compound; symmetry; method; result
In₁₂NbO₂₀; I23, no. 197; ML-r2SCAN meta-GGA; direction-averaged coefficient of linear thermal expansion (CLTE) at 300 K 9 ppm/°C
sodium antimonite; P3, no. 143; ML-r2SCAN meta-GGA; direction-averaged coefficient of linear thermal expansion (CLTE) at 300 K 20 ppm/°C
GaAl₂Si₂As₃; P3₂, no. 145; ML-r²SCAN, quasi-harmonic to first order; direction-averaged linear expansion coefficient α_L(300 K) computed with the r2SCAN functional 5 ppm/°C
Ti₂SiAs; P6/mmm, no. 191; ML-r²SCAN, quasi-harmonic to first order; direction-averaged linear expansion coefficient α_L(300 K) computed with the r2SCAN functional 9 ppm/°C
InSi₄P; C2, no. 5; ML-r2SCAN meta-GGA; direction-averaged coefficient of linear thermal expansion (CLTE) at 300 K 4 ppm/°C
RbPaVO₅; C2/c, no. 15; ML-r2SCAN meta-GGA; direction-averaged coefficient of linear thermal expansion (CLTE) at 300 K 5 ppm/°C
Sc₃InP₂N₂; C2/m, no. 12; ML-r²SCAN, quasi-harmonic to first order; direction-averaged linear expansion coefficient α_L(300 K) computed with the r2SCAN functional 10 ppm/°C
BaFe₂Ge₂; I4/mmm, no. 139; ML-r2SCAN meta-GGA; direction-averaged coefficient of linear thermal expansion (CLTE) at 300 K 14 ppm/°C
YZnCo₄; F-43m, no. 216; ML-r²SCAN, quasi-harmonic to first order; direction-averaged linear expansion coefficient α_L(300 K) computed with the r2SCAN functional 16 ppm/°C
Sc₆Al₃In₅N₁₄; P321, no. 150; ML-r2SCAN meta-GGA; direction-averaged coefficient of linear thermal expansion (CLTE) at 300 K 5 ppm/°C
NaLiRbFeF6; F-43m; ML-r²SCAN, quasi-harmonic to first order; direction-averaged linear expansion coefficient α_L(300 K) computed with the r2SCAN functional 36 ppm/°C
Y₄Ti₄In₂C₃S₉; Fd-3m, no. 227; ML-r²SCAN, quasi-harmonic to first order; direction-averaged linear expansion coefficient α_L(300 K) computed with the r2SCAN functional 11 ppm/°C